CdAlAsS (space group R3m), vacancy on the aluminum sublattice / ML-HSE06 (remark: further charges may be stable) / transition level above valence band (+1/0): 0.95 eV
TlInTeO6 (space group P321), vacancy on the indium sublattice / ML-r2SCAN with HSE06 band edges (remark: further charges may be stable) / transition level above valence band (+1/0): 1.39 eV
zircon-type ZrSiO4, phosphorus substitutional on silicon / ML-HSE06 (remark: further charges may be stable) / transition level above valence band (+1/0): 5.57 eV
Ba6Bi3As (barium bismuth arsenide) (space group P21/c), vacancy on the arsenic sublattice / ML-r2SCAN with HSE06 band edges (remark: further charges may be stable) / transition level above valence band (+1/0): 1.07 eV
Sr12SbP3N4 (space group P4mm), calcium substitutional on strontium / ML-r2SCAN+rVV10 with HSE06 band edges (remark: further charges may be stable) / transition level above valence band (+1/0): 0.04 eV
Fe2Se3 (space group Cmc21), Fe on Se's site / ML-r2SCAN with HSE06 band edges (remark: further charges may be stable) / transition level above valence band (+1/0): 0.83 eV
Au3TaS4 (gold tantalum sulfide) (space group P-43m), vacancy on the sulfur sublattice / ML-r2SCAN+rVV10 with HSE06 band edges (remark: further charges may be stable) / transition level above valence band (+1/0): 0.01 eV
MgCd3O4 (magnesium cadmium oxide) (space group P-43m), carbon substitutional on oxygen / ML-r2SCAN with HSE06 band edges (remark: further charges may be stable) / transition level above valence band (+1/0): 1.60 eV
Cs2LiIrH6 (cesium lithium iridium hydride) (space group P-3m1), tellurium substitutional on hydrogen / ML-DD-RSH-CAM (remark: further charges may be stable) / transition level above valence band (+1/0): 3.61 eV
TiO2 (titanium oxide) (space group P42/mnm), fluorine substitutional on oxygen / ML-DD-RSH-CAM (remark: further charges may be stable) / transition level above valence band (+1/0): 3.45 eV
Ca2Mg2GeSi (space group P4mm), Al on Mg's site / ML-r2SCAN with HSE06 band edges (remark: further charges may be stable) / transition level above valence band (+1/0): 0.45 eV
B6O (space group R-3m), fluorine substitutional on oxygen / ML-HSE06 (remark: further charges may be stable) / transition level above valence band (+1/0): 2.56 eV
AgInSe2 (space group I-42d), interstitial H / ML-HSE06 (remark: further charges may be stable) / transition level above valence band (+1/0): 0.94 eV
MgSc2S4 (space group Fd-3m), interstitial S / ML-HSE06 (remark: further charges may be stable) / transition level above valence band (+1/0): 0.46 eV
MgB9N (space group R-3m), carbon substitutional on nitrogen / ML-r2SCAN with HSE06 band edges (remark: further charges may be stable) / transition level above valence band (+1/0): 0.35 eV
ZnGa2GeAsP3 (space group P212121), Te on P's site / ML-r2SCAN+rVV10 with HSE06 band edges (remark: further charges may be stable) / transition level above valence band (+1/0): 1.65 eV
CsRbAu2 intermetallic (space group R-3m), carbon substitutional on rubidium / ML-HSE06 (remark: further charges may be stable) / transition level above valence band (+1/0): 1.01 eV
SnS2 (tin sulfide) (space group P-3m1), boron substitutional on sulfur / ML-DD-RSH-CAM (remark: further charges may be stable) / transition level above valence band (+1/0): 1.80 eV
alumotantite (AlTaO4), silicon substitutional on aluminum / ML-r2SCAN with HSE06 band edges (remark: further charges may be stable) / transition level above valence band (+1/0): 4.54 eV
Re3Cu3As4 (rhenium copper arsenide) (space group R-3), vacancy on the arsenic sublattice / ML-DD-RSH-CAM (remark: further charges may be stable) / transition level above valence band (+1/0): 0.35 eV
MgZn3Se4 (magnesium zinc selenide) (space group I-42m), vanadium substitutional on magnesium / ML-HSE06 (remark: further charges may be stable) / transition level above valence band (+1/0): 1.46 eV
LiGe2SbTe4 (space group R3m), Mg on Li's site / ML-r2SCAN+rVV10 with HSE06 band edges (remark: further charges may be stable) / transition level above valence band (+1/0): 0.85 eV
LiMg2LuTe4 (lithium magnesium lutetium telluride) (space group P1), titanium substitutional on lutetium / ML-r2SCAN+rVV10 with HSE06 band edges (remark: further charges may be stable) / transition level above valence band (+1/0): 0.61 eV
trigonal ZrMo2O8 (space group P-31c), antisite molybdenum on the zirconium sublattice / ML-DD-RSH-CAM (remark: further charges may be stable) / transition level above valence band (+1/0): 3.49 eV